We used a machine-learned model to estimate what the named method would give for every value below; these are not calculations or measurements. Some random noise has been added.

For a single Cu interstitial and vanadium at a site normally held by Si in adjacent positions in the SiC (F-43m) lattice (remark: all defects neutral), we find the ML-estimated HSE06 defect-defect binding energy to be about 1.1 eV.
For ZnSe (F-43m) with the Nb-on-Zn substitution sitting right next to Hf at a site normally held by Zn, the ML-estimated HSE06 defect-pair binding energy (all species neutral, positive for attraction) is about 1.2 eV.
We consider the nearest-neighbour pair of Li at a site normally held by La and the Si-on-O substitution in La2O3 (P-3m1), for which the ML-estimated HSE06 binding energy (drop in energy from two distant neutral defects to one neutral pair) is 3.7 eV.
Checked the ML-estimated HSE06 binding energy (drop in energy from two distant neutral defects to one neutral pair) for rock-salt MgO containing a single Au atom replacing Mg and a single B atom replacing Mg as nearest neighbours and got 5.7 eV.
The predicted pair binding energy (neutral charge states, negative if unbound) for an extra Au atom between lattice sites in the first coordination shell of one F atom in place of a host Te atom in CdTe (F-43m), using ML-estimated HSE06, is about 1.7 eV.
In ML-estimated HSE06, the complex binding energy (sum of the two neutral formation energies minus that of the neutral pair) associated with monoclinic HfO2 containing Mn at a site normally held by Hf and a single Nb interstitial as nearest neighbours is 7.12 eV.
Evaluating the binding energy for BN (P63/mmc) with the H-on-N substitution sitting right next to an extra Mn atom between lattice sites (remark: all defects neutral) with ML-estimated HSE06 gives 4.4 eV.
In the case of the 1NN complex of interstitial Cr with an extra Pd atom between lattice sites in LaAlO3, the neutral-pair binding energy (positive when the pair is more stable than its separate neutral parts) from ML-estimated HSE06 is 0.6 eV.
The table lists the ML-estimated HSE06 neutral-pair binding energy for the nearest-neighbour configuration of Li at an interstitial site and Al at a site normally held by Zr in ZrSiO4 as about 5.8 eV.
Evaluating the neutral-pair binding energy (positive when the pair is more stable than its separate neutral parts) for the product of the Pt interstitial falling into a vacancy on the Ce sublattice in fluorite CeO2 with ML-estimated HSE06 gives 5.69 eV.
With the ML-estimated HSE06 functional, the binding energy (neutral pair relative to its separate neutral parts, positive if bound) for Ag at an interstitial site as a nearest neighbour of a single N atom replacing O in SrTiO3 works out to about 3.2 eV.
